A fitted model's guesses for known or invented materials (not simulated directly):

Al2As5Ba12P2Sb3 [P1, no. 1] by ML-DFT-r2SCAN -> optical dielectric constant calculated with r2SCAN 8.4
CrIn31P32 (chromium indium phosphide) [Cmm2, no. 35], Fe-for-In substitution (Fe_In), in the growth regime where the defect forms most readily by ML-r2SCAN+rVV10 with HSE06 band edges (remark: further charges may be stable) -> formation energy with the Fermi level at midgap 1.42 eV
(H3O)Br·H2O [P21/c], neutral H vacancy, H-rich by ML-DFT-r2SCAN -> formation energy 2.22 eV
BaBi2Cl2CuO8 [P-3, no. 147] by ML-r2SCAN+U (remark: without LO-TO splitting) -> highest phonon wavenumber at q = 0 (without LO–TO splitting) 887 1/cm
P-31m SrSb2O6(11-20) on P63/mmc MoSe2(0001), fit 2 by ML-r2SCAN+rVV10 with HSE06 band edges -> barrier height for holes going from the film to the substrate -3.26 eV
BaMg4AgIn2 [R-3m], (0001) surface by ML-DFT-r2SCAN -> work function Φ 2.10 eV
GdHg30NaS24Se8 [P1, no. 1] by ML-r2SCAN+rVV10 -> ΔHf -0.30 eV per atom
Ba4Se10Si6Te11 [P6122, no. 178], (10-10) facet by ML-r2SCAN+rVV10 -> surface energy 0.31 J m⁻²
amorphous Fe82La18 oxide by ML-r2SCAN+rVV10 (remark: a learned potential made the glass) -> mass density 5.53 g/cc
LaCu2 on CdS(0001) by ML-r2SCAN with HSE06 band edges (remark: this method failed a lab check) -> Schottky barrier to the conduction band -0.41 eV
CsHoZnTe3 [Cmcm], Zr on Ho's site by ML-DFT-HSE06 (remark: further charges may be stable; 4f levels left out) -> donor level (0/+) above Ev 1.15 eV
Li5YS4 (lithium yttrium sulfide) [P2/m, no. 10], neutral S vacancy defect (Vac_S), at the S-rich extreme by ML-DFT-r2SCAN -> formation energy 5.11 eV